Rough figures, taken from calculations and perturbed at random

We ran approximate HSE06 on a missing Hf atom beside a Ti_Hf substitution in HfO2 [Pca21] (remark: the host may rearrange around Ti_Hf–v_Hf(-1); Ti_Hf–v_Hf can rearrange into a lower defect; the host may rearrange around v_Hf(-1); v_Hf can rearrange into a lower defect) and found that its reaction energy gain for Ti_Hf(0) + v_Hf(-1) → Ti_Hf–v_Hf(-1) is 0.1 eV.